Machine-learning estimates, not calculations

Within surrogate HSE06, one Cu atom in an interstitial position in the first coordination shell of Al substituting for Hf in monoclinic HfO2 is found to have a complex binding energy with E_F at the conduction band's bottom of 0.47 eV.